Output of a DFT surrogate for materials that may not exist (not simulated directly).

- RhBO3 (R-3c), neutral O vacancy, O-rich: ML-r2SCAN+U defect formation energy 5.01 eV